At the ML-HSE06 level, N on the O site (N_{O}) in rhombohedral lanthanum gallate [R-3c] (remark: further charges may be stable) shows an acceptor level (-1/0) above Ev of 1.89 eV.
According to ML-DD-RSH-CAM, Be on B's site in YBO2Se [Cmc21] (remark: further charges may be stable) has an acceptor level (-1/0) above Ev of 0.58 eV.
According to ML-HSE06, Br on O's site in BaLaSiO3N [P212121] (remark: further charges may be stable) has an acceptor level (-1/0) above Ev of 3.96 eV.
According to ML-HSE06, an Au vacancy defect (Vac_{Au}) in tetragonal Cs2AuH5 [I4mm] (remark: further charges may be stable) has an acceptor level (-1/0) above Ev of 2.63 eV.
According to ML-HSE06, a Ge vacancy defect (Vac_{Ge}) in cubic CsLiGe2 [Fd-3m] (remark: further charges may be stable) has an acceptor level (-1/0) above Ev of 0.83 eV.
According to ML-HSE06, Ca on the Cd site (Ca_{Cd}) in tetragonal MgCdS2 [I41/amd] (remark: further charges may be stable) has an acceptor level (-1/0) above Ev of 2.44 eV.
According to ML-r²SCAN with HSE06 band edges, Cr on the Ga site (Cr_{Ga}) in orthorhombic Sr2ScGaS5 [Cmc21] (remark: further charges may be stable) has an acceptor level (-1/0) above Ev of 1.92 eV.
At the ML-r²SCAN with HSE06 band edges level, Ta on the W site (Ta_{W}) in monoclinic LiGaW2O8 [P2/c] (remark: further charges may be stable) shows an acceptor level (-1/0) above Ev of 1.14 eV.